Machine-learning estimates for known or invented materials (not calculations)

Compound & Symmetry & System & Theory & Remark & Result \\
\hline
amorphous Cu51K24B15Ge10 oxide & - & - & ML-r²SCAN+rVV10 & a learned potential made the glass & formation energy -1.66 eV/atom \\
Co1 Fe1 Li4 S4 & P2$_1$/c, No. 14 & for T = 300 K & ML-r²SCAN+rVV10 & - & isotopically pure lattice thermal conductivity 2.83 W/(m K) \\
Ni1 P2 Pd1 Rh1 Ti1 & P-4m2, No. 115 & - & ML-r2SCAN meta-GGA & - & shear modulus 59 GPa \\
As3 Ba3 Y1 & Cmce, No. 64 & As-on-Y antisite & ML-r²SCAN+rVV10 with HSE06 band edges & further charges may be stable & transition level above valence band (0/-1) 1.06 eV \\
FeYTeO6 & P4/mmm & - & ML-r²SCAN+U & without LO-TO splitting & highest zone-center phonon frequency 766 cm-1 \\
Ba1 Gd2 Lu2 N1 O7 Rb3 & Cm, No. 8 & - & ML-HSE06 hybrid DFT & - & predicted band gap 2.89 eV \\
amorphous Ga0.9Zr0.1N1.03 on 3C-SiC & - & - & ML-r²SCAN with hybrid band edges & a learned potential made the glass; this method failed a lab check & electron barrier 0.42 eV \\
barium copper tin selenide & Ama2, No. 40 & for T = 300 K & ML-r²SCAN+rVV10 & - & isotopically pure lattice thermal conductivity 1.37 W/(m K) \\
C2 Ga1 Mg1 Sc4 & P4/nmm, No. 129 & - & ML-r2SCAN meta-GGA & - & shear modulus 65 GPa \\
ordered BaSe$_{0.75}$S$_{0.25}$ & I4/mmm, No. 139 & - & ML-r²SCAN and r²SCAN+rVV10 & - & static dielectric constant 12.8 \\
Cu1 H2 O11 Te2 W1 Zn1 & P2$_1$/c, No. 14 & - & ML-r2SCAN meta-GGA & without LO-TO splitting & highest zone-center phonon frequency 3364 cm-1 \\
SnGeTe glass (atomic ratio Sn:Ge:Te = 47:35:18) & - & - & ML-r2SCAN meta-GGA & a learned potential made the glass & static dielectric constant 31.1 \\
Ni(111)/1L GeSe & - & - & ML-r²SCAN+rVV10 & - & unrelaxed work of separation 2.09 J/m² \\
V(110) on top of rock salt-structured ScN(001) & - & - & ML-r²SCAN+rVV10 & this method failed a lab check & work of separation 2.42 J/m² \\
Na2 O5 Si1 Zn2 & P1, No. 1 & - & ML-r2SCAN meta-GGA & - & predicted band gap 3.10 eV \\
Al10 Co1 Ni1 Sc1 & Cmcm, No. 63 & - & ML-r2SCAN meta-GGA & - & bulk modulus 109 GPa \\